Values estimated by a neural network

Task: estimate the ML-r2SCAN+rVV10 result for ordered InSb0.75P0.25 (space group Pmm2, no. 25).
Answer: bulk elastic modulus 50.4 GPa